Machine-learning estimates, not calculations

Q: What does ML-predicted r2SCAN+rVV10 give for SrGa4(112) [I4/mmm] on top of PtAs2(100) [Pa-3] (remark: this method failed a lab check: work of separation)?
A: The work of separation (WoS) is 1.72 J/m2.

Task: estimate the ML-predicted r2SCAN+rVV10 result for HfB2(11-20) [P6/mmm] on top of WC(10-10) [P-6m2].
Answer: work of separation (WoS) 4.48 J/m2

Task: estimate the ML-predicted r2SCAN+rVV10 result for MgAl2O4(110) [Fd-3m] on top of LaRhO3(100) [Pnma].
Answer: work of separation (WoS) 3.25 J/m2

Task: estimate the ML-predicted r2SCAN+rVV10 result for W(110) on top of N-ended ε-Fe2N-structured Ta2N(11−21) (remark: this method has passed no lab check, and failed one on pairs that react).
Answer: interfacial cleavage energy 3.93 J/m2

Q: What does ML-predicted r2SCAN+rVV10 give for P63/mmc Sr(0001) on Pnma PtSi(101)?
A: The work of separation (WoS) is 2.58 J/m2.

Q: What does ML-predicted r2SCAN+rVV10 give for Be(0001) [P63/mmc] on top of Ni3P(110) [I-4]?
A: The work of separation (WoS) is 3.2 J/m2.

Q: What does ML-predicted r2SCAN+rVV10 give for LuRh2(111) [Fd-3m] on top of SrSe(100) [Fm-3m] (remark: this method failed a lab check: work of separation)?
A: The work of separation (WoS) is 1.43 J/m2.

Q: What does ML-predicted r2SCAN+rVV10 give for MgSiAs2(001) [I-42d] on top of LuN(100) [Fm-3m]?
A: The work of separation (WoS) is 0.55 J/m2.